Learned estimates of DFT results for materials that may not exist (not simulated directly)

Pd2CoMn3 (P-3m1, no. 164) by ML-DFT-r2SCAN => ΔEf -0.34 eV per atom
amorphous Al82La9Si9 oxynitride with 5% N by ML-r²SCAN+rVV10 (remark: a learned potential made the glass) => E-modulus 137 GPa